Surrogate-model predictions for possibly hypothetical materials

ML-r²SCAN+rVV10 with HSE06 band edges run on CoSi₂(111)/ML h-BN junction (remark: this method failed a lab check) finished: φBn = 3.82 eV
ML-r²SCAN+rVV10 with HSE06 band edges run on cubic Li₂S(111) deposited on hexagonal BN(0001), lattice match 2 finished: VBM of Li₂S relative to BN = 1.73 eV